Estimated by a model fitted to DFT

estimated r²SCAN+rVV10 predicts that tetragonal Ca4Sb2O(001) deposited on trigonal Te(10-10) has an ideal work of separation of 0.61 J m⁻².

estimated r²SCAN+rVV10 gives cubic Pd(100) deposited on orthorhombic TiB(001) an ideal work of separation of 4.89 J m⁻².

estimated r²SCAN+rVV10 gives Ccce AuSn4(001) on Cmcm Zr3AlN(001) an ideal work of separation of 2.11 J m⁻².

estimated r²SCAN+rVV10 gives hexagonal WB2(10-12) deposited on cubic Li(110) an ideal work of separation of 2.8 J m⁻².

estimated r²SCAN+rVV10 predicts that Pm-3n Mo3Ge(100) on R-3m BaNiF6(10-10) (remark: this method failed a lab check: work of separation) has an ideal work of separation of 2.69 J m⁻².

estimated r²SCAN+rVV10 predicts that cubic TmTl(111) deposited on trigonal HfTe2(0001) has an ideal work of separation of 1.26 J m⁻².

estimated r²SCAN+rVV10 predicts that cubic Cs(100) deposited on rhombohedral Ga2O3(0001) (remark: this method failed a lab check: work of separation) has an ideal work of separation of 1.08 J m⁻².

estimated r²SCAN+rVV10 predicts that monoclinic As2Te3(100) deposited on cubic Rb2O(110) has an ideal work of separation of 0.65 J m⁻².

estimated r²SCAN+rVV10 gives cubic HfRu(110) deposited on tetragonal NbP(001) an ideal work of separation of 4.24 J m⁻².

estimated r²SCAN+rVV10 predicts that monoclinic Nb6C5(11-1) deposited on tetragonal MnIr(101) has an ideal work of separation of 3.38 J m⁻².

estimated r²SCAN+rVV10 predicts that Ta(110) on LaAlO3(10−10) (rhombohedral perovskite structure) (remark: this method failed a lab check: a work of adhesion's change between two substrates) has an ideal work of separation of 1.88 J m⁻².

estimated r²SCAN+rVV10 predicts that cubic Nb(110) deposited on orthorhombic OsP2(010) (remark: this method failed a lab check: work of separation) has an ideal work of separation of 4.15 J m⁻².

estimated r²SCAN+rVV10 gives the Al-ended V2AlC(0001)–Mo(110) interface (remark: this method has passed no lab check, and failed one on pairs that react) an ideal work of separation of 4.54 J m⁻².

estimated r²SCAN+rVV10 gives F-43m InSb(100) on Cmc21 Ag2GeS3(110) an ideal work of separation of 0.87 J m⁻².

estimated r²SCAN+rVV10 predicts that R-3c LaAlO3(10-14) on Fm-3m PbS(100) has an ideal work of separation of 0.76 J m⁻².

estimated r²SCAN+rVV10 predicts that the corundum-structured In2O3(0001)–NiAl(110) interface (remark: this method failed a lab check: a work of adhesion's change between two substrates) has an ideal work of separation of 2.1 J m⁻².

estimated r²SCAN+rVV10 gives the baddeleyite-structured ZrO2(−111)–Ga(010) interface (remark: this method failed a lab check: a work of adhesion's change between two substrates) an ideal work of separation of 0.88 J m⁻².

estimated r²SCAN+rVV10 gives rhombohedral PdCoO2(0001) deposited on orthorhombic TlF(100) (remark: this method failed a lab check: work of separation) an ideal work of separation of 1.55 J m⁻².

estimated r²SCAN+rVV10 gives tetragonal Sr2Nb5O9(001) deposited on hexagonal Ta2GaC(0001) an ideal work of separation of 2.07 J m⁻².

estimated r²SCAN+rVV10 gives cubic Fe(110) deposited on tetragonal BaSrTi2O6(100) [perovskite (110)] (remark: this method failed a lab check: work of separation) an ideal work of separation of 1.59 J m⁻².

estimated r²SCAN+rVV10 gives P-3m1 HfTe2(0001) on R-3m Th3N4(0001) (remark: this method failed a lab check: work of separation) an ideal work of separation of 0.63 J m⁻².

estimated r²SCAN+rVV10 gives Fm-3m Pt(110) on Fm-3m K2Te(110) (remark: this method failed a lab check: work of separation) an ideal work of separation of 1.5 J m⁻².

estimated r²SCAN+rVV10 gives P4/nmm BaHfN2(001) on P-43m Cu3NbSe4(100) an ideal work of separation of 1.31 J m⁻².

estimated r²SCAN+rVV10 gives cubic CoSi(110) deposited on hexagonal Re(10-10) an ideal work of separation of 4.36 J m⁻².

estimated r²SCAN+rVV10 gives cubic TaIr3(100) deposited on cubic Au(100) an ideal work of separation of 4.26 J m⁻².

estimated r²SCAN+rVV10 gives cubic NdMg2(100) deposited on hexagonal BaAg5(10-10) an ideal work of separation of 1.85 J m⁻².

estimated r²SCAN+rVV10 gives hexagonal ScTe(10-10) deposited on hexagonal Nb2AlC(0001) an ideal work of separation of 1.59 J m⁻².

estimated r²SCAN+rVV10 gives cubic LaZn(110) deposited on cubic Cr(110) an ideal work of separation of 2.74 J m⁻².

estimated r²SCAN+rVV10 predicts that trigonal ZrTe2(0001) deposited on hexagonal Ti(0001) has an ideal work of separation of 1.95 J m⁻².

estimated r²SCAN+rVV10 predicts that Pm-3m HoTl(111) on Cmce P(010) (remark: this method failed a lab check: work of separation) has an ideal work of separation of 1.79 J m⁻².

estimated r²SCAN+rVV10 gives cubic Nb3Pt(100) deposited on cubic Nb3Ge(100) an ideal work of separation of 5.2 J m⁻².

estimated r²SCAN+rVV10 gives cubic YPd3(110) deposited on cubic FeNi3(110) an ideal work of separation of 3.41 J m⁻².